Estimates, from a fitted model

For each compound: ML-estimated bulk modulus [GPa]; ML-estimated coefficient of thermal conductivity [W/m·K]; ML-estimated highest Raman-active frequency [cm⁻¹]; ML-estimated Debye temperature θ_D [K]; ML-estimated melting point [K]
Gd2CaAl2O7 = 179, 2.97, 745, 590, 2125
Ge0.1Ti0.907Se2 = 39.3, 2.14, 320, 230, 1344
GdCl2.97Br0.03 = 38.7, 1.34, 258, 220, 921
Ca7MoPt3O15 = 117, 2.16, 746, 390, 1777
LiNbAlC = 120, 25.5, 709, 560, 1842
BPd2P2 = 139, 23.9, 785, 310, 1215
Ru0.4Co0.6 = 241, 45.0, 263, 470, 1675
Ba6MnP5 = 39.7, 1.01, 337, 210, 1573
OBr2 = 11.0, 1.73, 641, 140, 321
N3O = 8.1, 2.79, 2245, 210, 211
Nd2Ge2O7 (Fd-3m) = 213, 4.01, 772, 570, 1838
Ni2Mo3C0.5N0.5 = 339, 9.8, 624, 500, 1771
Ni13Se = 180, 38.2, 291, 410, 1553
CaP12Ru4 = 172, 7.5, 504, 580, 1652
TiNbRhC = 222, 19.8, 637, 450, 2245
RbCuBr2.88Cl0.12 = 15.5, 0.56, 238, 140, 697
ErBaPb = 37.8, 1.28, 138, 160, 1599
CdIr2 = 209, 17.6, 220, 240, 1712
Lu2Zr2O7 = 171, 1.83, 801, 500, 2553
NdSnO3 = 125, 2.36, 619, 360, 1770
Ca5As3H = 50, 2.09, 611, 320, 1648
Ni2N3 (P-4c2) = 163, 21.5, 970, 520, 1082
Eu2Ba2O5 = 95, 2.40, 514, 310, 2144
HN3 = 9.3, 3.22, 3565, 270, 304
Zr2GaN = 170, 22.8, 518, 470, 2224
Ca2H4VF13 = 31.4, 1.57, 1593, 330, 551
Ce0.85Tb0.15Al2 (Fd-3m) = 78, 12.3, 333, 340, 1669
ZnOs4 = 316, 29.1, 236, 360, 2330
Zr2Cu2Mo3Pd7 = 195, 21.4, 246, 350, 1633
Nb4Si7 = 191, 24.2, 407, 670, 2226
SrFeH6O5 = 45.8, 1.57, 3432, 400, 774
LiV4O9 = 69, 2.82, 1013, 470, 1371